HgCo2S4 (space group P4/nmm) by ML-r2SCAN -> constant-volume specific heat capacity at 298 K 0.340 J/(g K)
ZnMgSe2 (space group Cm) by ML-r2SCAN -> constant-volume specific heat capacity at 298 K 0.377 J/(g K)
KReO4 (potassium perrhenate) (space group Pnma) by ML-r2SCAN -> constant-volume specific heat capacity at 298 K 0.403 J/(g K)
Zr2SiN (space group R-3m) by ML-r2SCAN -> constant-volume specific heat capacity at 298 K 0.377 J/(g K)
Ba15Y2BeSe12O7 (space group P-1) by ML-r2SCAN+rVV10 -> constant-volume specific heat capacity at 298 K 0.259 J/(g K)
FrBi5S8 (space group C2/m) by ML-r2SCAN+rVV10 -> constant-volume specific heat capacity at 298 K 0.216 J/(g K)
DyMgGe (space group I4/mmm) by ML-r2SCAN -> constant-volume specific heat capacity at 298 K 0.274 J/(g K)
ReP (space group I41/amd) by ML-r2SCAN -> constant-volume specific heat capacity at 298 K 0.197 J/(g K)
CsSmZnTe3 (space group Cmcm) by ML-r2SCAN+rVV10 -> constant-volume specific heat capacity at 298 K 0.200 J/(g K)
LiBS2 (lithium metathioborate) (space group P21) by ML-r2SCAN -> constant-volume specific heat capacity at 298 K 0.939 J/(g K)
LaY3S6 (space group Cm) by ML-r2SCAN -> constant-volume specific heat capacity at 298 K 0.387 J/(g K)
RaSr3Co4O12 (space group P1) by ML-r2SCAN+U -> constant-volume specific heat capacity at 298 K 0.417 J/(g K)